# Surrogate-model predictions for real and hypothetical materials

Crystal  Method  Remark  Vth change [V]
a-SiO₂/a-HfO₂ heterostructure with a ternary oxide interlayer of 75 cation% Sr and 25 cation% V  ML-r2SCAN meta-GGA  a learned potential made the glass; this method failed a lab check; the HfO2 is largely crystalline  -0.917
a-SiO₂/cesium oxide/a-HfO₂ heterostructure with an interlayer cation sheet density of 3.6×10¹⁴ cm⁻²  ML-r2SCAN meta-GGA  a learned potential made the glass; this method failed a lab check; the HfO2 is largely crystalline  -2.185
amorphous SiO2/HfO2 with an oxide layer of 50% Lu and 50% Y  ML-r2SCAN meta-GGA  a learned potential made the glass; this method failed a lab check; the HfO2 is largely crystalline  -0.312
a-SiO₂/a-HfO₂ heterostructure with a ternary oxide interlayer of 75 cation% Sm and 25 cation% P  ML-r2SCAN meta-GGA  a learned potential made the glass; this method failed a lab check; the HfO2 is largely crystalline  -0.427
a-SiO₂/a-HfO₂ heterostructure with a ternary oxide interlayer of 75 cation% Al and 25 cation% Ti  ML-r2SCAN meta-GGA  a learned potential made the glass; this method failed a lab check; the HfO2 is largely crystalline  0.170
a-SiO₂/a-HfO₂ heterostructure with a ternary oxide interlayer of 75 cation% Sc and 25 cation% Te  ML-r2SCAN meta-GGA  a learned potential made the glass; this method failed a lab check; the HfO2 is largely crystalline  -0.282
a-SiO₂/a-HfO₂ heterostructure with a ternary oxide interlayer of 75 cation% B and 25 cation% Y  ML-r2SCAN meta-GGA  a learned potential made the glass; this method failed a lab check; the HfO2 is largely crystalline  -0.229
amorphous SiO2/HfO2 with an oxide layer of 50% Gd and 50% Mg  ML-r2SCAN meta-GGA  a learned potential made the glass; this method failed a lab check; the HfO2 is largely crystalline  -0.408
a-SiO₂/a-HfO₂ heterostructure with a ternary oxide interlayer of 50 cation% In and 50 cation% Y  ML-r2SCAN meta-GGA  a learned potential made the glass; this method failed a lab check; the HfO2 is largely crystalline  -0.263
a-SiO₂/a-HfO₂ heterostructure with a ternary oxide interlayer of 50 cation% Bi and 50 cation% La  ML-r2SCAN meta-GGA  a learned potential made the glass; this method failed a lab check; the HfO2 is largely crystalline  -0.713
amorphous SiO2/HfO2 with an oxide layer of 75% Mo and 25% Zr  ML-r2SCAN meta-GGA  a learned potential made the glass; this method failed a lab check; the HfO2 is largely crystalline  -0.212
amorphous SiO2/HfO2 with an oxide layer of 75% Te and 25% Hg  ML-r2SCAN meta-GGA  a learned potential made the glass; this method failed a lab check; the HfO2 is largely crystalline  -0.882